Learned estimates of DFT results for known or invented materials.

ML-DFT-r2SCAN run on RbSeCN in C2/c, monoclinic, (11-1) facet, from the bulk band edges finished: IP = 5.61 eV